# Surrogate-model predictions for materials that may not exist (not simulated directly)

We ran ML-DFT (r2SCAN) on CoZn13 on a Si(111) substrate and found that its energy per unit interface area is 0.80 J m-2. We ran ML-DFT (r2SCAN) on monoclinic CdPt5Ra4 [C2/m, no. 12] and found that its estimated VBM–CBM gap is 0.00 eV. We ran ML-r2SCAN on a learned potential's paths on Mg migration by the interstitial mechanism in Ca2MgTe3 [Pnma] (charge: 2, path: the easiest) and found that its migration energy is 0.49 eV. We ran ML-DFT (r2SCAN) on CoS [P42/mmc] and found that its hole effective mass mh* is 1.27 m₀. We ran an ML model of a dielectric-dependent hybrid with spin–orbit coupling on a PbHfO3/Ba0.5Sr0.5Zr0.25Sn0.75O3 heterostructure, strained to PbZr0.5Ti0.5O3 (001) (remark: this method failed a lab check) and found that its conduction band offset Ec(second layer) − Ec(first layer) is 0.40 eV. When Ta2WO7 [P2/c] is calculated with ML-r2SCAN+rVV10, the bulk modulus K is 222 GPa. When Hf_Nb in orthorhombic NbCuS3 [Pnma, no. 62] is calculated with ML-hybrid DFT (HSE06) (remark: further charges may be stable), the E(0/-1) - E_VBM is 0.07 eV. When orthorhombic Sn5MnBr12 [Pmn21, no. 31] is calculated with ML-r2SCAN+U, the hole effective mass mh* is 1.88 m₀. When Mn in dilute solid solution in face-centered tetragonal In is calculated with ML-DFT (r2SCAN), the heat of solution with respect to the pure elemental solute is 0.41 eV. We ran ML-hybrid DFT (HSE06) on monoclinic Si2InP [Cc, no. 9] and found that its estimated VBM–CBM gap is 1.30 eV. We ran ML-HSE06 with spin–orbit coupling on a GaSb0.75P0.25/In0.5Ga0.5As0.875Sb0.125 heterostructure, strained to GaAs (001) (remark: this method failed a lab check) and found that its valence band offset Ev(first layer) − Ev(second layer) is 0.43 eV. When Zr(0001) on top of TaC(001) is calculated with ML-r2SCAN+rVV10 (remark: this method failed a lab check), the ideal work of separation is 3.61 J m-2. When cubic Co6Sc12Ge [Im-3, no. 204] is calculated with ML-DFT (r2SCAN), the plasma frequency ωp is 1.27 eV. When orthorhombic PtK2Se2 [Immm, no. 71] is calculated with ML-hybrid DFT (HSE06), the electronic part of the relative permittivity (εel) is 5.25. When I-42m Cu2HgGeS4(110) on Fm-3m Au(110), fit 4 is calculated with ML-r2SCAN+rVV10 (remark: this method failed a lab check), the ideal work of separation is 1.27 J m-2. We ran ML-hybrid DFT (HSE06) on a (11-20)-oriented surface of hexagonal LaSb [P63mc, no. 186] (from the bulk band edges) and found that its IP is 4.02 eV. When amorphous Te0.45S0.39Bi0.16 is calculated with ML-r2SCAN with HSE06's shift (remark: a learned potential made the glass; this method failed a lab check), the estimated optical band gap (Tauc) is 0.83 eV. When a (201)-oriented surface of cubic Ge6MoRh [Pm-3, no. 200] is calculated with ML-r2SCAN+rVV10, the electron work function is 4.56 eV. We ran ML-DFT (r2SCAN) on tetragonal Ru5Ir5Mn4Ti4Ta2 [P4/mmm, no. 123] and found that its plasma frequency ωp is 2.87 eV. When TiAl(101) on top of SrSnO3(001) is calculated with ML-r2SCAN+rVV10 (remark: this method failed a lab check), the ideal work of separation is 3.34 J m-2. We ran ML-r2SCAN+rVV10 on trigonal Pb6Bi2AcSr6 [P-3m1, no. 164] and found that its plasma frequency ωp is 2.20 eV. We ran ML-DFT (r2SCAN) on monoclinic HfMgY2O6 [P21/c, no. 14] and found that its average electron effective mass is 1.99 m₀. We ran ML-DFT (r2SCAN) on orthorhombic Mg5Ca10O19 [Immm, no. 71] and found that its shear modulus is 60 GPa. We ran ML-DFT-PBEsol on hexagonal Nb3Sc2Ge3 [P63/mcm, no. 193] and found that its ρ(300 K) is 88 micro-ohm cm.